compound; symmetry; case; functional; result
carbon dioxide; #14; (100) surface, from the bulk band edges; ML-r2SCAN meta-GGA; E_vac − E_VBM 9.2 eV
Nb-V-Mn compound Nb3VMn2; #123; V–Nb antisite pair, charge: 0; ML-r2SCAN meta-GGA; site-exchange energy for two neighboring atoms 0.0 eV
Sc4Se3O3; #70; -; ML-r2SCAN meta-GGA; bulk modulus 89 GPa
potassium magnesium hydride (K2MgH4); #139; -; ML-r2SCAN meta-GGA; shear modulus 19 GPa